Machine-learning estimates, not calculations

compound, space group, case, functional, remark, result
wurtzite GaN, -, P_Ga-P_Ga pair, ML-HSE06, -, binding energy (positive if they attract) (between neutral defects) 0.89 eV
β-Ga2O3, -, iron in place of one gallium atom beside copper substituting for gallium, estimated HSE06, -, neutral-state association energy 0.22 eV
monoclinic HfO2, -, nearest-neighbor pair of a V_O vacancy and molybdenum in place of one hafnium atom, ML-predicted HSE06, -, "energy lowering upon pairing, Mo_Hf(-1) + v_O(-1) → Mo_Hf–v_O(-2) 1.44 eV"
silicon, -, first-neighbour pair formed by one Si atom in an interstitial position and a single Co interstitial, ML-predicted HSE06, shallow levels aren't counted, transition level for 0/-1 relative to the VBM 0.95 eV
molybdenite (MoS2), P63/mmc, Ga on S's site next to Ti on Mo's site, ML-estimated HSE06, -, pair binding energy for a Fermi level at the valence band's top 0.91 eV
rock-salt MgO, -, C_O substitution paired with zirconium on the magnesium site, surrogate HSE06, -, pair binding energy for a Fermi level at the conduction band's bottom 0.96 eV
3C-SiC, F-43m, "vacancy-assisted diffusion of substitutional vanadium on C sites, 1- charge state", ML-HSE06, -, migration barrier 4.39 eV
hexagonal GeO2, -, C replacing an O atom beside substitutional Ba on the Ge sublattice, estimated HSE06, shallow levels aren't counted, +3/+2 level relative to the VBM 1.5 eV
Al2O3, -, "Ta_Al + V_Al complex in charge state -1, corundum", ML-r2SCAN, -, migration barrier 2.74 eV
bixbyite In2O3, -, interstitial Ta atoms [+1], estimated HSE06, -, migration barrier 1.75 eV
bixbyite Y2O3, -, interstitial Cl atoms with charge +1, ML-HSE06, -, long-range migration barrier 1.66 eV
zircon-type ZrSiO4, -, Be_Si-Lu_Si complex, surrogate HSE06, -, association energy for Be_Si(0) + Lu_Si(-1) → Be_Si–Lu_Si(-1) 1.16 eV
wurtzite ZnO, -, first-neighbour pair formed by a single Sc atom replacing Zn and substitutional In on the Zn site, estimated HSE06, -, binding energy (positive if they attract) (between neutral defects) -0.45 eV
SnO2, P42/mnm, "-4 state of C(Sn) diffusing via V(Sn), rutile", estimated r2SCAN, -, hopping barrier for long-range diffusion 2.42 eV
"hafnon, HfSiO4", -, Re occupying one Hf site adjacent to interstitial H, surrogate HSE06, -, binding energy (positive if they attract) (Re_Hf(+3) + H_i(+1) → Re_Hf–H_i(+4)) -1.25 eV
ZB GaAs, -, O at a site normally held by As paired with Mo substituting for Ga at nearest-neighbour distance, ML-predicted HSE06, shallow levels aren't counted, location of ε(+1/0) above the valence band edge 0.67 eV
"Hf0.5Zr0.5O2 in hafnia's polar orthorhombic form, with Hf and Zr in alternate (001) planes", -, Cd on the Hf site next to a missing Hf atom, estimated HSE06, shallow levels aren't counted, transition level for -1/-2 relative to the VBM 1.45 eV
zinc-blende GaP, -, "interstitially diffusing As, q = +3", ML-estimated r2SCAN, -, migration barrier 1.54 eV
zinc-blende ZnS, -, substitutional Re on the Zn site and Al substituting for Zn side by side, estimated HSE06, shallow levels aren't counted, transition level above valence band (+1/0) 2.56 eV
Rh, -, "S_Rh–V_Rh pair, fcc", surrogate r2SCAN, -, diffusion barrier 1.37 eV
TiO2, -, "H_i with charge -1, anatase", ML-estimated HSE06, -, migration barrier 0.73 eV
bixbyite Sc2O3, -, complex of Mg at a Sc site and interstitial Cu, ML-HSE06, -, fixed-charge binding energy for Mg_Sc(0) + Cu_i(+2) → Mg_Sc–Cu_i(+2) 0.97 eV
C, Fd-3m, single Sb atom replacing C paired with the S_C substitutional defect at nearest-neighbour distance, ML-estimated HSE06, -, binding energy of the complex formed via S_C(-1) + Sb_C(+1) → S_C–Sb_C(0) 2.77 eV
α-quartz SiO2, -, nearest-neighbor pair of substitutional Y on the Si sublattice and Sn on the Si site, surrogate HSE06, -, binding energy with the Fermi level at the conduction band's bottom -0.99 eV
A-La2O3, -, Mn on La's site next to N on O's site, ML-HSE06, -, complex binding energy for total charge +2 1.38 eV
InGaZnO4, P2/m, "hydrogen atom at an interstitial site beside substitutional sulfur on the oxygen sublattice, an ordered alloy", surrogate HSE06, -, binding energy in the neutral charge state 0.15 eV
SnO, P4/nmm, "migration of interstitial Br, tetragonal, charge +1", ML-HSE06, -, migration energy 0.84 eV
β-Si3N4, -, nearest-neighbour pair of Zr occupying one Si site and a single Sc atom replacing Si, ML-estimated HSE06, shallow levels aren't counted, position of the -2/-3 level above the VBM 5.47 eV
germanium, -, complex of Ga at a site normally held by Ge and Sb at a site normally held by Ge at nearest-neighbour separation, ML-predicted HSE06, -, binding energy when E_F lies at mid-gap 0.44 eV
fluorite CaF2, -, F_i defect and one Sn atom in place of a host Ca atom on neighbouring sites, ML-HSE06, shallow levels aren't counted, transition level above valence band (+2/+1) 0.69 eV
Cu2O, -, "Co on interstitial sites with charge +1, cuprite", surrogate r2SCAN, -, migration barrier 0.64 eV
bulk hexagonal BN, -, Si on the B sublattice as a nearest neighbour of Hf at a site normally held by B, surrogate HSE06, -, binding energy (positive if they attract) (Hf_B(+1) + Si_B(0) → Hf_B–Si_B(+1)) 0.6 eV